Machine-learning estimates, not calculations

With ML-r2SCAN+rVV10, we obtain for B32 LiGa(100) on top of tetragonal Pt2Si(100) an interfacial work of separation of 2.56 J/m².
Calculations on cubic LaN(100) on top of anosovite-type Ta3N5(110) with ML-r2SCAN+rVV10 yield an interfacial work of separation of 1.44 J/m².
Calculations on rhombohedral AgScO2(01-12) on top of orthorhombic YF3(010) with ML-r2SCAN+rVV10 yield an interfacial work of separation of 0.91 J/m².
Calculations on orthorhombic PtGe2(010) on top of ζ-Fe2N-type W2C(111) with ML-r2SCAN+rVV10 yield an interfacial work of separation of 3.19 J/m².
Calculations on body-centered cubic W(110) on top of tetragonal LuVO4(100) with ML-r2SCAN+rVV10 (remark: this method failed a lab check: work of separation) yield an interfacial work of separation of 1.4 J/m².
With ML-r2SCAN+rVV10, we obtain for hexagonal Mg(0001) on top of β-Li3Sb(110) (remark: this method failed a lab check: work of separation) an interfacial work of separation of 0.79 J/m².
Calculations on tetragonal NbPd3(112) on top of L12-ordered CuAu3(100) with ML-r2SCAN+rVV10 yield an interfacial work of separation of 3.38 J/m².
Calculations on tetragonal TaAs(101) on top of orthorhombic Nb3B4(001) with ML-r2SCAN+rVV10 yield an interfacial work of separation of 3.73 J/m².
Calculations on Zr(0001) on a Mo-terminated Mo3Si(001) substrate with ML-r2SCAN+rVV10 (remark: this method has passed no lab check, and failed one on pairs that react) yield an interfacial work of separation of 4.1 J/m².
With ML-r2SCAN+rVV10, we obtain for cubic LaMg2(111) on top of monoclinic MoO2(10-1) an interfacial work of separation of 3.25 J/m².
With ML-r2SCAN+rVV10, we obtain for D0a Cu3Al(001) on top of scheelite-type CaWO4(101) (remark: this method failed a lab check: work of separation) an interfacial work of separation of 0.67 J/m².
With ML-r2SCAN+rVV10, we obtain for hexagonal CrSb(10-10) on top of cubic Li2Te(110) (remark: this method failed a lab check: work of separation) an interfacial work of separation of 0.4 J/m².
With ML-r2SCAN+rVV10, we obtain for GdFeO3-type SrRuO3(100) on top of cubic Fe(110) an interfacial work of separation of 2.57 J/m².
Calculations on NaCl-type KI(100) on top of monoclinic ScNbO4(110) with ML-r2SCAN+rVV10 yield an interfacial work of separation of 0.35 J/m².
Calculations on P42/mnm RuO2(100) on I-42d CuPN2(101) with ML-r2SCAN+rVV10 (remark: this method failed a lab check: work of separation) yield an interfacial work of separation of 2.47 J/m².
Calculations on MgCu2-type YPt2(110) on top of tetragonal MgF2(100) with ML-r2SCAN+rVV10 (remark: this method failed a lab check: work of separation) yield an interfacial work of separation of 1.01 J/m².
With ML-r2SCAN+rVV10, we obtain for tetragonal CdSnAs2(101) on top of tetragonal InGaSb2(100) [zincblende (110)] an interfacial work of separation of 0.76 J/m².
With ML-r2SCAN+rVV10, we obtain for orthorhombic YGe3(010) on top of L12 VRh3(110) an interfacial work of separation of 4.35 J/m².
Calculations on hexagonal BaNiO3(11-20) on top of orthorhombic BeSiN2(010) with ML-r2SCAN+rVV10 yield an interfacial work of separation of 1.66 J/m².
Calculations on hexagonal Ti2AlC(0001) on top of hexagonal Re(0001) with ML-r2SCAN+rVV10 yield an interfacial work of separation of 5.32 J/m².
With ML-r2SCAN+rVV10, we obtain for I4/mcm Zr2Si(001) on R-3m Ba2PCl(10-14) (remark: this method failed a lab check: work of separation) an interfacial work of separation of 1.37 J/m².
Calculations on body-centered cubic Ta(110) on top of oP10-CrB4(100) with ML-r2SCAN+rVV10 yield an interfacial work of separation of 7.74 J/m².
With ML-r2SCAN+rVV10, we obtain for face-centered cubic Al(100) on top of tetragonal InGaAs2(001) [zincblende (100)] (remark: this method failed a lab check: work of separation) an interfacial work of separation of 1.12 J/m².
With ML-r2SCAN+rVV10, we obtain for body-centered cubic V(111) on top of cubic ScPt3(111) an interfacial work of separation of 4.46 J/m².